ML-r2SCAN gives Tl₂CsF₇ (space group R-3m, rhombohedral) a predicted VBM–CBM gap of 2.76 eV. ML-r2SCAN gives ThSr₂NaTe₂ (space group P4/mmm, tetragonal) a predicted VBM–CBM gap of 0.00 eV.